Output of a DFT surrogate for materials that may not exist.

We ran ML-r²SCAN+rVV10 on the Ta₂Se/1L GaTe junction and found that its unrelaxed work of adhesion is 0.3 J/m^2. We ran ML-r²SCAN+rVV10 on the Ru(0001)/1L Bi₂Se₃ junction and found that its unrelaxed work of adhesion is 2.1 J/m^2. When the Rh(100)/1L MoS₂ junction is calculated with ML-r²SCAN+rVV10, the unrelaxed work of adhesion is 1.9 J/m^2. When the Ta(110)/1L ZrS₃ junction is calculated with ML-r²SCAN+rVV10, the unrelaxed work of adhesion is 6.0 J/m^2.